# Surrogate-model predictions (not calculations)

| crystal | space group | functional | interband ε2 (1.25 eV) |
|---|---|---|---|
| Fe2Ni8Sn3Au2 | C2/c | ML-r²SCAN | 30.7 |
| Rb2NaAg6F3 | P-6m2 | ML-r²SCAN | 2.50 |
| La4IrAu3 | P4/mmm | ML-r²SCAN | 15.8 |
| ScTi₈BiSbRh | P6₃/mmc, No. 194 | ML-r²SCAN | 35.0 |
| Ti17B6Ir2C2 | R-3m | ML-r²SCAN | 29.8 |
| Mg₃Ni₂In₂ | R-3m, No. 166 | ML-r²SCAN | 17.2 |
| Pt₄Mn₃Zn | C2/m, No. 12 | ML-r²SCAN | 35.3 |
| VTaCo₂ | P4/mmm, No. 123 | ML-r²SCAN | 21.2 |
| Au₂InPdSe₄ | I-42m, No. 121 | ML-r2SCAN+rVV10 | 9.8 |
| TaPtRuPd | Pmmm, No. 47 | ML-r²SCAN | 33.6 |
| Sr₄Co₃Ni₃ | Fdd2, No. 43 | ML-r²SCAN | 23.5 |
| Y2Pt3IrGa4 | P-4m2 | ML-r²SCAN | 23.6 |
| ScCu₅Al₂ | P4/mmm, No. 123 | ML-r²SCAN | 29.7 |
| Ta2Fe3Os | P63/mmc | ML-r²SCAN | 44.4 |
| Y₈Ge₃NS₄ | R-3m, No. 166 | ML-r²SCAN | 10.7 |
| Rh₂ZrYb | P4/mmm, No. 123 | ML-r²SCAN | 24.2 |